Estimates, from a fitted model

For each compound: ML-estimated atomic volume [Å³ per atom]; ML-estimated melting point [kelvin]; ML-estimated bulk modulus [GPa]
BaHBrO 21, 926, 29.5
YH6S2PO9 10.7, 628, 34.4
monoclinic K2V2CuO7 (C2/c) 15.6, 1122, 40.1
Cs4MgP2 42, 869, 15.4
Ba2.95Sr0.05PrGaS6 26, 1644, 50.0
GdSb5 29, 1034, 46.6
Ca2YbZnB13O24 9.5, 1417, 126
TlPH3BrO3 15.6, 534, 16.3
HfRu2 16.0, 2343, 243
monoclinic Na4Ti2PO4F9 (P21/c) 13.1, 852, 41.7
monoclinic LuLi6B3O9 (P21/c) 9.7, 1397, 75
Li6ErB3O9 9.8, 1374, 77
BH4C6SeO2F3 11.9, 461, 11.1
Cs3InEu2O6 19.8, 1602, 64
Y4Pd9 18.2, 1672, 125
Sm2TeS2 28, 1902, 57
Ga3Fe4Pt9 14.3, 1426, 207
AsP2BF12 15.0, 305, 9.8
TmSnBS4 21, 1212, 45.9
ZrSbAs2S6 23, 934, 27.3
C2H2Li3OF5 10.1, 540, 23.2
cubic RuO (Pm-3m) 10.6, 1697, 257
tetragonal PtNiAs2 (P4/nmm) 15.4, 1086, 141
Ge9Fe2 16.5, 862, 104
Na2Co18Ir17 13.2, 1807, 249
Na3Sr3InAs4 28, 1352, 36.7
C20H12N4S3.96Se0.04 11.5, 552, 10.7
Ba5Sn2P6 31, 1428, 41.6
TiHoNi 18.8, 1275, 86
Nb3S12I 24, 894, 18.7
triclinic Mn6H9CdCl2N3S (P-1) 12.9, 937, 40.6
tetragonal ErSi2Pt2 (I4/mmm) 16.7, 1951, 171